Machine-learning estimates (not simulated directly).

According to ML-r2SCAN+rVV10 with HSE06 band edges, monolayer InSe on Sb(01-12) (remark: this method failed a lab check) has an n-type Schottky barrier height of 0.28 eV.
According to ML-r2SCAN+rVV10 with HSE06 band edges, a NbN(100) contact to monolayer MoSSe (S side down) (remark: this method failed a lab check) has an n-type Schottky barrier height of 0.31 eV.
At the ML-r2SCAN+rVV10 with HSE06 band edges level, a ZrSiSe contact to monolayer SnSe2 (remark: this method failed a lab check) shows an n-type Schottky barrier height of 0.21 eV.
At the ML-r2SCAN+rVV10 with HSE06 band edges level, monolayer MoSe2 on ZrSiS (remark: this method failed a lab check) shows an n-type Schottky barrier height of 1.06 eV.
At the ML-r2SCAN+rVV10 with HSE06 band edges level, a Sc(10-10) contact to monolayer InSe (remark: this method failed a lab check) shows an n-type Schottky barrier height of 0.94 eV.
According to ML-r2SCAN+rVV10 with HSE06 band edges, monolayer ZrS2 on Tl(0001) (remark: this method failed a lab check) has an n-type Schottky barrier height of 0.28 eV.
According to ML-r2SCAN+rVV10 with HSE06 band edges, a Cd(10-10) contact to monolayer GeSe (remark: this method failed a lab check) has an n-type Schottky barrier height of 0.76 eV.
At the ML-r2SCAN+rVV10 with HSE06 band edges level, a Sn(100) contact to monolayer GeS (remark: this method failed a lab check) shows an n-type Schottky barrier height of 1.02 eV.
According to ML-r2SCAN+rVV10 with HSE06 band edges, a RuAl(110) contact to monolayer PdS2 (remark: this method failed a lab check) has an n-type Schottky barrier height of 0.83 eV.
According to ML-r2SCAN+rVV10 with HSE06 band edges, monolayer phosphorene on NbS2 (remark: this method failed a lab check) has an n-type Schottky barrier height of 1.34 eV.
At the ML-r2SCAN+rVV10 with HSE06 band edges level, monolayer PdS2 on TiSe2 (remark: this method failed a lab check) shows an n-type Schottky barrier height of 1.34 eV.
At the ML-r2SCAN+rVV10 with HSE06 band edges level, a ZrN(100) contact to monolayer TiS3 (remark: this method failed a lab check) shows an n-type Schottky barrier height of 0.11 eV.
According to ML-r2SCAN+rVV10 with HSE06 band edges, monolayer ZrS2 on Ni(100) (remark: this method failed a lab check) has an n-type Schottky barrier height of 0.54 eV.
At the ML-r2SCAN+rVV10 with HSE06 band edges level, a RuAl(110) contact to monolayer PtTe2 (remark: this method failed a lab check) shows an n-type Schottky barrier height of 0.96 eV.
At the ML-r2SCAN+rVV10 with HSE06 band edges level, a Fe(110) contact to monolayer Sb2Te3 (remark: this method failed a lab check) shows an n-type Schottky barrier height of -0.25 eV.
According to ML-r2SCAN+rVV10 with HSE06 band edges, a VSe2 contact to monolayer SnS2 (remark: this method failed a lab check) has an n-type Schottky barrier height of 0.35 eV.
At the ML-r2SCAN+rVV10 with HSE06 band edges level, a TaC(100) contact to monolayer GaTe (remark: this method failed a lab check) shows an n-type Schottky barrier height of 0.29 eV.
At the ML-r2SCAN+rVV10 with HSE06 band edges level, a Rh(111) contact to monolayer Bi2Se3 (remark: this method failed a lab check) shows an n-type Schottky barrier height of -0.66 eV.
At the ML-r2SCAN+rVV10 with HSE06 band edges level, an Ag(100) contact to monolayer Bi2Se3 (remark: this method failed a lab check) shows an n-type Schottky barrier height of -0.89 eV.
At the ML-r2SCAN+rVV10 with HSE06 band edges level, a TiS2 contact to monolayer h-BN (remark: this method failed a lab check) shows an n-type Schottky barrier height of 3.99 eV.
According to ML-r2SCAN+rVV10 with HSE06 band edges, an In(101) contact to monolayer BiOBr (remark: this method failed a lab check) has an n-type Schottky barrier height of -0.40 eV.
At the ML-r2SCAN+rVV10 with HSE06 band edges level, an Ir(111) contact to monolayer BiOBr (remark: this method failed a lab check) shows an n-type Schottky barrier height of 0.02 eV.
At the ML-r2SCAN+rVV10 with HSE06 band edges level, monolayer WSSe (Se side down) on Pd(110) (remark: this method failed a lab check) shows an n-type Schottky barrier height of 1.23 eV.
At the ML-r2SCAN+rVV10 with HSE06 band edges level, an As(01-12) contact to monolayer phosphorene (remark: this method failed a lab check) shows an n-type Schottky barrier height of 0.61 eV.
According to ML-r2SCAN+rVV10 with HSE06 band edges, an Ir(110) contact to monolayer HfS2 (remark: this method failed a lab check) has an n-type Schottky barrier height of 0.60 eV.
According to ML-r2SCAN+rVV10 with HSE06 band edges, an In(101) contact to monolayer WSSe (Se side down) (remark: this method failed a lab check) has an n-type Schottky barrier height of 0.70 eV.
At the ML-r2SCAN+rVV10 with HSE06 band edges level, monolayer BiOCl on IrO2(110) (remark: this method failed a lab check) shows an n-type Schottky barrier height of 0.33 eV.
According to ML-r2SCAN+rVV10 with HSE06 band edges, a Ru(10-10) contact to monolayer SnS2 (remark: this method failed a lab check) has an n-type Schottky barrier height of 0.83 eV.
At the ML-r2SCAN+rVV10 with HSE06 band edges level, monolayer BiOI on NbN(100) (remark: this method failed a lab check) shows an n-type Schottky barrier height of -0.77 eV.
According to ML-r2SCAN+rVV10 with HSE06 band edges, an Os(0001) contact to monolayer HfSe2 (remark: this method failed a lab check) has an n-type Schottky barrier height of 0.32 eV.
At the ML-r2SCAN+rVV10 with HSE06 band edges level, a Ti(10-10) contact to monolayer GaTe (remark: this method failed a lab check) shows an n-type Schottky barrier height of 1.21 eV.
According to ML-r2SCAN+rVV10 with HSE06 band edges, a Td-MoTe2 contact to monolayer α-In2Se3 (octahedral In down) (remark: this method failed a lab check) has an n-type Schottky barrier height of -0.18 eV.